rhombohedral Ba2ZnO2Se in R3m, rhombohedral was studied in ML-r2SCAN, where its bulk modulus B0 equals 56 GPa.
Within ML-r2SCAN+rVV10 with HSE06 band edges, a substitutional dysprosium impurity at the lithium site in orthorhombic LiAlSe2 (lithium aluminum selenide) in Pna2_1, orthorhombic (remark: further charges may be stable; 4f levels left out) is found to have a (0/-) CTL above the VBM of 3.84 eV.
Within ML-r2SCAN+rVV10 with HSE06 band edges, a substitutional indium impurity at the cadmium site in cubic Cd4Te3Se in P-43m, cubic (remark: further charges may be stable) is found to have a (+/0) CTL above the VBM of 1.43 eV.
orthorhombic CuTiO3 (copper titanium oxide) in Imm2, orthorhombic was studied in ML-r2SCAN+U, where its effective mass of holes equals 4.0 m_0.
the 1L gallium selenide/tantalum disulfide interface was studied in ML-r2SCAN+rVV10, where its unrelaxed work of separation W_sep equals 0.26 J m⁻².
CaAl2Cl8 in I41/acd was studied in ML-r2SCAN+rVV10, where its electron effective mass m* equals 0.51 m_0.
Within ML-r2SCAN, a (112)-oriented surface of orthorhombic AgGa3As2Te2 in Fmm2, orthorhombic is found to have a surface energy of 0.44 J m⁻².
Within ML-r2SCAN+rVV10, monolayer PbI2 on ZrC(100) is found to have an unrelaxed work of separation W_sep of 0.30 J m⁻².
iridium in molybdenum at 500 K was studied in ML-r2SCAN, where its segregation free energy at grain boundaries (ΔF_seg) equals -1.30 eV.
Within ML-r2SCAN with HSE06 band edges, Nd on Zn's site in Mg2ZnSe2S in Cmc21 (in the growth that favours it most) (remark: further charges may be stable) is found to have a defect formation energy at mid-gap of 1.06 eV.
Ag2BeSiO4 in P1 was studied in ML-r2SCAN, where its ε∞ (r2SCAN) equals 4.01.
A hydrogen-on-sulfur antisite defect in rhombohedral La2H4S in R-3m, rhombohedral was studied in ML-r2SCAN+rVV10 with HSE06 band edges (remark: further charges may be stable), where its (0/-) CTL above the VBM equals 2.18 eV.
Within ML-HSE06, orthorhombic CaLuAgS3 (calcium lutetium silver sulfide) in Cmcm, orthorhombic is found to have a formation enthalpy of -1.70 eV per atom.
Within ML-HSE06, orthorhombic Nd6Cu3S4BrN4 in Pnma, orthorhombic is found to have an ion-clamped dielectric constant of 7.14.
Within ML-r2SCAN, Ba3TaSb3O in Pnma is found to have an average linear thermal expansivity at room temperature of 13.0 ppm/K.
Within ML-r2SCAN+D4, a neutral S vacancy in ScSiRuAu2S12 in R-3 (S-rich) is found to have a defect formation energy of 0.49 eV.